# Neural-network predictions for possibly hypothetical materials (not calculations)

Within ML-r2SCAN+rVV10, selenium dioxide(101) surface [I-42d, #122] is found to have a γ_surf of 0.31 J/m2.

Ni5O4 [P-1, #2] was studied in ML-r2SCAN+U, where its modulus of rigidity (G) equals 86 GPa.

Within ML-r²SCAN, Y2GaGe2 [Immm] is found to have a free-carrier plasma frequency of 4.31 eV.

Within ML-r2SCAN+rVV10 with HSE06 band edges, a Fm-3m YB12(100)/Pm-3m BaSnO3(100) stack (remark: this method failed a lab check) is found to have a Schottky barrier to the conduction band of -0.65 eV.